# Predictions of a model fitted to DFT (not simulated directly)

We ran ML-r²SCAN+rVV10 on RbNa2OsBr8 (space group P-1) and found that its volume is 30.8 Å³/atom.

When the V_{O}× defect in YGaO3 (space group R-3m) (O-rich chemical potentials) is calculated with ML-r2SCAN, the total moment difference (final − initial) is 0.01 μB.

We ran ML-r2SCAN on MgAl5Pd4 (space group P4/mmm) and found that its C11 is 159 GPa.

When BaNi2GeSeS3 (space group P1) is calculated with ML-r2SCAN, the birefringence is 0.544.

When Ca3Pt7In2 (space group R-3m) is calculated with ML-r2SCAN, the solar energy absorption of an opaque layer is 36.8 %.

When ScYMg2 (space group P4/mmm) is calculated with ML-r2SCAN, the absorption cross section per unit volume of a small sphere in water from 400 to 700 nm is 22.7 μm²/μm³.

When BiZrSi2O8 (space group I-4m2) is calculated with ML-r2SCAN, the ωp,min is 0.66 eV.

When Sr2VO4F (space group Pna21) is calculated with ML-r2SCAN, the density-of-states mass of conduction electrons is 13.7 mₑ.